Estimated by a model fitted to DFT

estimated r2SCAN+rVV10 run on AuSn(10-11) (P6_3/mmc)/V3S(110) (I-42m) interface finished: work of separation = 2.3 J/m²
estimated r2SCAN+rVV10 run on Pbcn Rh2O3(010) on Ia-3 Dy2O3(110) finished: work of separation = 1.9 J/m²
estimated r2SCAN+rVV10 run on Ti2N(111) (P4_2/mnm)/Y2C(0001) (R-3m) interface finished: work of separation = 2.5 J/m²
estimated r2SCAN+rVV10 run on W(111) (Im-3m)/AuSn(10-10) (P6_3/mmc) interface finished: work of separation = 3.1 J/m²
estimated r2SCAN+rVV10 run on AlAs(110) (F-43m)/Cu3NbSe4(110) (P-43m) interface finished: work of separation = 0.8 J/m²
estimated r2SCAN+rVV10 run on P42/mnm ZnF2(100) on Cmce BaB2Se6(001) finished: work of separation = 0.4 J/m²
estimated r2SCAN+rVV10 run on V3B4(110) (Immm)/Mo2N(001) (I4_1/amd) interface finished: work of separation = 4.5 J/m²
estimated r2SCAN+rVV10 run on Ta(100) (Im-3m)/NiB(111) (Cmcm) interface finished: work of separation = 5.9 J/m²
estimated r2SCAN+rVV10 run on P63/mmc Sr(10-10) on Pnma IrSi(011) finished: work of separation = 2.4 J/m²
estimated r2SCAN+rVV10 run on P63/mmc Ti2InN(10-10) on I4/mmm In(101) finished: work of separation = 1.4 J/m²
estimated r2SCAN+rVV10 run on Fm-3m HfB12(111) on P63/mmc Ti2GaN(0001) finished: work of separation = 8.6 J/m²
estimated r2SCAN+rVV10 run on TiO(20-1) (C2/m)/ZrSi(111) (Cmcm) interface finished: work of separation = 2.1 J/m²
estimated r2SCAN+rVV10 run on Nb(110) on Ni2B(101) (CuAl2 structure) (remark: this method has passed no lab check, and failed one on pairs that react) finished: work of separation = 4.6 J/m²
estimated r2SCAN+rVV10 run on MnAs(10-10) (P6_3/mmc)/BAs(110) (F-43m) interface (remark: this method failed a lab check: work of separation) finished: work of separation = 1.2 J/m²
estimated r2SCAN+rVV10 run on Cmce Ga(111) on Pm-3m RuAl(110) finished: work of separation = 3.5 J/m²
estimated r2SCAN+rVV10 run on NiAl(110)/ZnF2(110) (rutile structure) stack (remark: this method failed a lab check: a work of adhesion's change between two substrates) finished: work of separation = 0.8 J/m²